Neural-network predictions (not calculations):

Within ML-DFT-r2SCAN, CaLa$_2$GeO$_6$ (10$\bar{1}$) (space group P2$_1$/c) is found to have an ionization potential of 5.62 eV.
A (001)-oriented surface of HgCd$_2$S$_3$ (mercury cadmium sulfide) (space group I$\bar{4}$m2) was studied in ML-r²SCAN+rVV10, where its ionization potential equals 6.04 eV.
In$_3$AsO$_7$ (011) (space group Cmcm) was studied in ML-DFT-r2SCAN, where its ionization potential equals 7.13 eV.
Within ML-DFT-r2SCAN, a (1 3 0)-oriented surface of Cd6Bi4RuF10 (space group Cmcm) is found to have an ionization potential of 4.25 eV.
The (110) surface of C8H11NO7 (space group P-1) was studied in ML-r²SCAN+rVV10, where its ionization potential equals 6.01 eV.
ordered Zr$_{0.5}$Ti$_{0.5}$O$_2$ (310) (space group C2/c) was studied in ML-DFT-r2SCAN, where its ionization potential equals 7.45 eV.
Within ML-DFT-r2SCAN, Li$_2$Er$_2$B$_2$TeO$_{10}$ (100) (space group P2$_1$/c) (remark: 4f levels left out) is found to have an ionization potential of 6.51 eV.
Within ML-r²SCAN+rVV10, K$_2$Rb$_9$Hf$_2$Bi$_2$S$_{11}$ (001) (space group C2/c) is found to have an ionization potential of 2.33 eV.